Wherever a method is named below, the value is a machine-learned estimate of what it would give, not a calculation or measurement. Some random noise has been added.

Entry for a defect pair in rhombohedral LaAlO3 with an empty La lattice site next to the Mo_Al substitutional defect: estimated HSE06 pair dissociation energy (energy needed to split the neutral pair into isolated neutral defects) = 2.2 eV.
Modelling the W(110)/LaOBr(001) (matlockite structure) interface with F at a dose of 2.3e14 cm^-2 (remark: this method failed a lab check: a work of adhesion's change between two substrates) with estimated r2SCAN+rVV10, one finds that the work of separation after relaxation is about 0.7 J/m2.
The estimated r2SCAN+rVV10 relaxed work of adhesion for an interface holding 0.91 ML of H between Au(001) and ZrSiO4(101) (zircon structure) (remark: this method failed a lab check: a work of adhesion's change between two substrates) is 0.5 J/m².
The entry for interstitial B at the La2Ni3 (relaxed from COD 1540869)/Si(001) interface (remark: an idealized interface) records the estimated r2SCAN best-site segregation energy as -3.4 eV.
For the relaxed separation work (lower of the values for leaving the impurity on the film or on the substrate) of Cu(001) bonded to V2O5(001) (shcherbinaite structure) with 9.0e14 atoms/cm² of N in between (remark: this method failed a lab check: a work of adhesion's change between two substrates), estimated r2SCAN+rVV10 yields about 0.25 J/m2.
The predicted binding energy (neutral pair relative to its separate neutral parts, positive if bound) for germanium containing one H atom in place of a host Ge atom and a single Au interstitial as nearest neighbours, using estimated HSE06, is 2.4 eV.
The entry for the Cu(001)/TiC(110) (rock salt structure) junction incorporating Mg at a coverage of 0.50 ML (remark: this method has passed no lab check, and failed one on pairs that react) records the estimated r2SCAN+rVV10 work of separation (relaxed, with the impurity staying on whichever surface gives the lower energy) as 2.0 J/m2.
The table lists the estimated HSE06 defect binding energy (pair and separate parts all uncharged, positive means bound) for Ta at a site normally held by Ge directly beside one Y atom in place of a host Si atom in SiGe, ordered as zinc blende (the real alloy is random) as 2.9 eV.
[estimated r2SCAN] The segregation energy (dopant energy at the best interface site minus that inside the semiconductor) for interstitial Ni placed at the TiNi2Ga-on-Si(001) interface (remark: an idealized interface) is -1.1 eV.
The estimated r2SCAN+rVV10 data give the work of adhesion (energy per area to part the interface into relaxed surfaces, leaving the impurity where the energy is lower) for the Cr(110)/C-ended WC(0001) (tungsten carbide structure) junction incorporating a sheet density of 1.3e15 B atoms per cm² (remark: this method has passed no lab check, and failed one on pairs that react) as 3.8 J/m².
Q: What is the estimated HSE06 defect-pair binding energy (all species neutral, positive for attraction) for an interstitial Co atom adjacent to one Li atom in an interstitial position in SiGe? A: 0.8 eV.
When H occupying one C site and the Be-on-Si substitution in adjacent positions in the 3C-SiC lattice is treated with estimated HSE06, the neutral-pair binding energy is 2.7 eV.
Going by estimated r2SCAN, the segregation energy (best interface site versus semiconductor bulk, negative values favour pile-up) for the W_i defect at the boundary between Si(111) and a film of ZrIr3 (remark: an idealized interface) should be about -2.5 eV.
Note on bulk 2H-WSe2 containing Sb at a site normally held by Se and the Fe interstitial as nearest neighbours (remark: all defects neutral): defect-defect binding energy with estimated HSE06 is about 0.97 eV.
Density functional theory with estimated HSE06 puts the binding energy (cost of moving the two defects far apart, all species neutral) for the nearest-neighbour configuration of Re at a site normally held by Hf and interstitial Ti in HfO2 (Pca21) at about 6.08 eV.
When β-Ga2O3 with As at a site normally held by O sitting right next to the Ga vacancy is treated with estimated HSE06, the binding energy (energy released when two neutral defects form a neutral pair) is 6.7 eV.
Method: estimated r2SCAN+rVV10; property: interfacial work of separation (both surfaces relaxed, impurity retained by the one that binds it more strongly); structure: NbSi2(0001) (C40 structure) covered first with 10.1 O atoms per square nanometre and then with In(101) (remark: this method has passed no lab check, and failed one on pairs that react); value: 0.7 J/m2.
What does estimated r2SCAN give for the relaxed adhesion energy (work per area to split the interface, minimized over which surface keeps the impurity) of the NiAl(110)/VB(101) (CrB structure) boundary decorated with 1.0e15 Ti atoms per square centimetre (remark: not checked against measurements)? 3.2 J/m².
